Formula & Symmetry & System & Method & Remark & Result \\
\hline
Hf2IrAl3 & P21/m & (100) surface & ML-r2SCAN & - & vacuum work function 3.95 eV \\
AgHg$_{2}$InSe$_{4}$ & I-42m & - & ML-r2SCAN+rVV10 & - & modulus of rigidity (G) 12.6 GPa \\
Bi & R-3m & dilute Ir solute & ML-r2SCAN+rVV10 & - & E$_{sol}$ relative to the pure solute element 1.92 eV \\
SrIn$_{2}$O$_{4}$(001) on top of 4H SiC(10-10) & - & - & ML-r2SCAN+rVV10 with HSE06 band edges & - & valence band offset of the film with respect to the substrate -2.11 eV \\
Mo$_{6}$SbS$_{8}$ & R-3 & - & ML-r2SCAN+rVV10 & - & formation energy -0.71 eV per atom \\
YGa on SiGe(110) & - & - & ML-r2SCAN & - & interfacial energy γ -0.12 J/m² \\
ullmannite-type BiIrTe & - & - & ML-r2SCAN & - & ε(0) 31.3 \\
junction between GaAs and HgMgSe (Hg content 12.5%) on GaAs(001) & - & - & ML-HSE06 with spin–orbit coupling & this method failed a lab check & valence band offset of the first layer with respect to the second layer 1.33 eV \\
Mg3Au & Pm-3m & - & ML-r2SCAN & - & estimated band gap E$_{g}$ 0.00 eV \\
Ca$_{3}$As$_{4}$Al$_{7}$ & C2/m & - & ML-r2SCAN & - & Drude plasma frequency 2.58 eV \\
Sr$_{2}$Si$_{7}$O$_{16}$ & P6$_{3}$/mmc & - & ML-HSE06 & - & ε$_{∞}$ 2.65 \\
HoHf$_{6}$In$_{5}$CoB$_{6}$ & P3m1 & (10-10)-oriented surface & ML-r2SCAN & - & vacuum work function 3.88 eV \\
TaSe$_{3}$(10-1) with a ZnSe(110) overlayer & - & - & ML-r2SCAN+rVV10 & this method failed a lab check & W$_{sep}$ 0.24 J/m² \\
CaMg$_{2}$/diamond(111) Schottky junction & - & - & ML-r2SCAN with HSE06 band edges & this method failed a lab check & Schottky barrier to the conduction band 4.12 eV \\
Ge(SeO$_{3}$)$_{2}$ & Pa-3 & In$_\text{Ge}$ defect & ML-DD-RSH-CAM & further charges may be stable & (+/0) thermodynamic transition level above the valence band edge 1.23 eV \\
junction between GaAsP (P content 37.5%) and HgZnS (Hg content 31.25%) on GaAs(001) & - & - & ML-HSE06 with spin–orbit coupling & this method failed a lab check & conduction band offset of the second layer with respect to the first layer -0.63 eV \\
BaS$_{5}$N$_{6}$ & P2$_{1}$ & - & ML-r2SCAN & - & bulk modulus K 19.8 GPa \\
Zn on H-terminated diamond(001) & - & - & ML-r2SCAN & - & interfacial energy γ 0.73 J/m² \\
amorphous B67Si20Al9Rb4 oxide & - & - & ML-r2SCAN with HSE06's shift & a learned potential made the glass; this method failed a lab check & estimated Tauc gap energy E$_{T}$ 7.66 eV \\
SrSc$_{2}$TiS$_{2}$O$_{4}$ & Pnma & - & ML-PBE0 & - & estimated band gap E$_{g}$ 3.63 eV \\
a-BaSiTeSe (atomic ratio Ba:Si:Te:Se = 16:6:33:45) & - & - & ML-r2SCAN+rVV10 & a learned potential made the glass & density (d) 4.98 g/cm^3 \\
BaSi$_{6}$/InGaAs$_{2}$(001) Schottky junction & - & - & ML-r2SCAN with HSE06 band edges & this method failed a lab check & Schottky barrier to the conduction band -0.25 eV \\
ZnP$_{2}$ & P4$_{3}$2$_{1}$2 & C$_\text{P}$ defect & ML-HSE06 & further charges may be stable & (0/−) thermodynamic transition level above the valence band edge 0.52 eV \\
Sc$_{3}$Ti$_{2}$N$_{4}$ & R-3m & (10-17)-oriented surface & ML-r2SCAN & - & vacuum work function 2.83 eV \\